# Estimates from a network trained on simulations for materials that may not exist

Task: estimate the ML-HSE06 result for a (01-1) slab of Sr2Zn4AgBiS8 (space group P-1, No. 2) (from the bulk band edges).
Answer: electron affinity 3.22 eV

Q: What does ML-r2SCAN give for ScIrNi2 intermetallic (space group P2/m, No. 10)?
A: The interband ε2 (1.25 eV) is 36.4.

Q: What does ML-r2SCAN+rVV10 with HSE06 band edges give for low-BaSi2O5 (100) on a tetragonal BaTiO3 (100) substrate?
A: The conduction offset (film less substrate) is 2.38 eV.

Task: estimate the ML-r2SCAN result for BaPt2Ga2 intermetallic (space group Fddd, No. 70).
Answer: permittivity at 633 nm (ε2) 11.9

Task: estimate the ML-r2SCAN result for Cs3Ba4(CO3)3F5 (space group P63mc, No. 186).
Answer: electron mass (along c) 2.22 m_e

Task: estimate the ML-r2SCAN result for Mg3HfSc3 intermetallic (space group P63/m, No. 176).
Answer: resistivity times mean free path 26.6 ×10⁻¹⁶ Ω m²

Task: estimate the ML-r2SCAN+U result for ScO2 (space group Pa-3).
Answer: vibrational free energy (1000 K) -183 meV/atom

Task: estimate the ML-r2SCAN with HSE06 band edges result for substitutional Te on the O site in lithium palladium oxide (Li2PdO2) (space group Immm, No. 71) (remark: further charges may be stable).
Answer: transition level below conduction band (+1/0) 2.35 eV

Q: What does ML-r2SCAN give for VO(AsO4) (space group Pna21, No. 33)?
A: The distance to the next conduction band is 0.00 eV.

Q: What does ML-r2SCAN+rVV10 with HSE06 band edges give for R-3m BaSiF6(11-20) on C2/c YNbO4(010)?
A: The conduction offset (film less substrate) is 2.92 eV.

Q: What does ML-r2SCAN give for Sc5Cu4Mg intermetallic (space group P4/mmm, No. 123)?
A: The elastic constant (C33) is 109 GPa.

Task: estimate the ML-r2SCAN+U result for RbFe3(SO4)2(OH)6 (space group R-3m, No. 166).
Answer: elastic constant (C11) 139 GPa

Task: estimate the ML-r2SCAN result for TiTa6Cr2 intermetallic (space group C2/m, No. 12).
Answer: reflectance (650 nm) 55.7 %

Q: What does ML-r2SCAN give for Ag2MgSiS4 (space group Pmn21, No. 31)?
A: The vibrational free energy (200 K) is 17.1 meV/atom.

Task: estimate the ML-r2SCAN result for C6H18N2O6Se2Zn (space group C2/c, No. 15).
Answer: r2SCAN gap without the coupling 4.86 eV

Q: What does ML-r2SCAN give for Ti3VIn2 intermetallic (space group P-3m1, No. 164)?
A: The elastic constant (C12) is 78 GPa.